Machine-learning estimates, not calculations

According to ML-r²SCAN+rVV10, RuAl(110) on Nb-ended Nb2AlC(0001) (211 MAX structure) (remark: this method has passed no lab check, and failed one on pairs that react) has an ideal work of separation (W_sep) of 5.15 J m-2.
According to ML-r²SCAN+rVV10, C2/c CaAl4O7(100) on Fm-3m LaP(100) has a separation work of 0.76 J m-2.
According to ML-r²SCAN+rVV10, cubic barium sulfide (100)/cubic lead telluride (110) has a separation work of 0.43 J m-2.
According to ML-r²SCAN+rVV10, cubic HfIr3(111)/rhombohedral Bi2Te2Se(0001) (remark: this method failed a lab check: work of separation) has a separation work of 1.63 J m-2.
At the ML-r²SCAN+rVV10 level, hexagonal Ti2GaN(0001)/tetragonal TaNi2(110) shows a separation work of 5.02 J m-2.
At the ML-r²SCAN+rVV10 level, the hafnium(0001)/rutile-structured germanium dioxide (110) interface (remark: this method failed a lab check: a work of adhesion's change between two substrates) shows an ideal work of separation (W_sep) of 3.16 J m-2.
According to ML-r²SCAN+rVV10, Pm-3m LaAlO3(110) on Fm-3m RbF(100) has a separation work of 0.53 J m-2.
According to ML-r²SCAN+rVV10, hexagonal molybdenum mononitride (11-20)/cubic NbIr3(111) has a separation work of 4.47 J m-2.